- Hg<sub>2</sub>MgTe<sub>3</sub> (space group #9): ML-r2SCAN and r2SCAN+rVV10 clamped-ion dielectric permittivity ε(∞) 9.4
- film of Bi(0001) on BaO-terminated cubic perovskite-type BaZrO<sub>3</sub>(001): ML-r2SCAN+rVV10 (remark: this method failed a lab check) interfacial cleavage energy 0.32 J/m²
- (100)-oriented La<sub>3</sub>NSe<sub>3</sub> surface (space group #62), from the bulk band edges: ML-DFT-HSE06 IP 5.22 eV
- film of Cu(111) on X1 oxyorthosilicate-type La<sub>2</sub>SiO<sub>5</sub>(−101): ML-r2SCAN+rVV10 (remark: this method failed a lab check) interfacial cleavage energy 0.91 J/m²
- Fm-3m CaS(100) on I4/mmm Ba2SnO4(001): ML-r2SCAN+rVV10 with HSE06 band edges VBM of CaS relative to Ba<sub>2</sub>SnO<sub>4</sub> 1.38 eV
- ScPO<sub>4</sub> (scandium phosphate) (space group #63), native oxygen interstitial (O<sub>i</sub>): ML-r2SCAN with HSE06 band edges (remark: further charges may be stable) (+/0) level relative to the valence band maximum 1.50 eV
- amorphous Mg0.7Si0.3O0.95N0.24 on monolayer MoTe2: ML-r2SCAN with hybrid band edges (remark: a learned potential made the glass; this method failed a lab check) conduction-band offset ΔE<sub>c</sub> (Mg<sub>0.7</sub>Si<sub>0.3</sub>O<sub>0.95</sub>N<sub>0.24</sub> relative to MoTe<sub>2</sub>) 2.31 eV
- AtBr<sub>7</sub>Cl<sub>2</sub>Sn<sub>2</sub>U (space group #123): ML-r2SCAN+rVV10 hole mass 1.00 mₑ
- MoNbO<sub>6</sub>Sr (space group #149): ML-r2SCAN+U effective mass of electrons 6.4 mₑ
- KLaO<sub>4</sub>Ti (space group #129): ML-DFT-r2SCAN effective mass of electrons 0.87 mₑ
- amorphous As<sub>13</sub>Ge<sub>24</sub>Se<sub>63</sub>: ML-DFT-HSE06 (remark: a learned potential made the glass) estimated band gap excluding tail states 2.26 eV
- CdS<sub>1−x</sub>Se<sub>x</sub> (x = 0.875)/CdSe<sub>1−x</sub>Te<sub>x</sub> (x = 0.3125) heterostructure on GaSb(110): ML-HSE06 with spin–orbit coupling (remark: this method failed a lab check) VBM of CdS<sub>0.125</sub>Se<sub>0.875</sub> relative to CdSe<sub>0.6875</sub>Te<sub>0.3125</sub> -0.50 eV